{"compound": "MgTaPd2", "space_group": "P4/mmm", "method": "ML-r2SCAN meta-GGA", "reflectance (650 nm) [%]": 64.9}
{"compound": "CsBeF3 (cesium beryllium fluoride)", "space_group": "No. 19", "method": "ML-r2SCAN meta-GGA", "distance to the next conduction band [eV]": 1.01}
{"compound": "Mn2AgO3 (manganese silver oxide)", "space_group": "No. 72", "method": "ML-r2SCAN meta-GGA", "volume [Å³/atom]": 12.4}
{"compound": "Sr4Ca2Ti3V9", "space_group": "Cmmm", "method": "ML-r2SCAN meta-GGA", "interband ε2 (5 eV)": 4.16}
{"compound": "C12H11FO4Se", "space_group": "No. 2", "method": "ML-r²SCAN+SOC", "valence spin splitting [meV]": 0.00}
{"compound": "AgY(IO3)4", "space_group": "No. 2", "method": "ML-r²SCAN and r²SCAN+rVV10", "highest polar longitudinal frequency [cm-1]": 850}
{"compound": "Sc12Co6Ge (scandium cobalt germanide)", "space_group": "No. 204", "method": "ML-r2SCAN meta-GGA", "volume [Å³/atom]": 18.4}
{"compound": "CaZr3O4F6", "space_group": "No. 225", "method": "ML-HSE06 hybrid DFT", "predicted least direct gap with spin-orbit coupling [eV]": 6.38}